Estimated by a model fitted to DFT

With estimated HSE06 hybrid DFT, we obtain for a Hf-on-O antisite paired with an As-for-Hf substitution in monoclinic hafnium(IV) oxide an association energy for As_Hf′ + Hf_O′ → (As_Hf–Hf_O)′′ (energy cost of separating the pair) of 3.55 eV.

With ML-predicted HSE06 hybrid DFT, we obtain for Mn on Al's site next to Na on Al's site in wurtzite AlN (P63mc) an association energy for Mn_Al^× + Na_Al′ → (Mn_Al–Na_Al)′ (energy cost of separating the pair) of 1.12 eV.

Calculations on Cu in an interstitial position paired with substitutional Se in Si (elemental silicon) with estimated HSE06 hybrid DFT (remark: shallow levels aren't counted) yield a transition level ε(+/0) measured from the VBM of 0.89 eV.

Calculations on a Cl-for-Si substitution paired with a Be-for-Si substitution in 3C-carborundum (No. 216) with surrogate HSE06 hybrid DFT yield an association energy for Be_Si′′ + Cl_Si^• → (Be_Si–Cl_Si)′ (energy cost of separating the pair) of 1.56 eV.